Neural-network predictions for real and hypothetical materials

Ti10CuAs5 [Cc]
functional: ML-r²SCAN
formation energy: -0.84 eV/atom